crystal  symmetry  case  theory  result
melt-quenched amorphous As50Ga12Se38  -  -  an ML model of a learned potential  density 4.52 g/cm³
Th2NI3  C2/m  (40-1) surface  ML-r²SCAN+D4  surface energy 0.16 J/m2